Task: estimate the ML-r2SCAN with HSE06's shift result for amorphous Al51Bi49 oxynitride with 23% N (remark: a learned potential made the glass; this method failed a lab check).
Answer: estimated band gap energy by the Tauc method 3.1 eV